{"formula": "film of P42/mnm MgF2(100) on P-4m2 InGaSb2(100) [zincblende (110)]", "xc": "ML-r²SCAN+rVV10", "shortest film–substrate distance [Å]": 2.41}
{"formula": "C4F10CaN2O5", "sg": "P-1", "xc": "ML-r²SCAN with spin–orbit coupling", "conduction-band spin splitting Δc [meV]": 0.0}